# Machine-learning estimates for known or invented materials (not first-principles results)

ML-r2SCAN gives a (10-10)-oriented AlCs6S4 surface in P6_3mc a WF of 1.65 eV. ML-r2SCAN predicts that NiBaC2 in Amm2 (at 300 K) has a monoisotopic lattice thermal conductivity of 11.8 W/mK.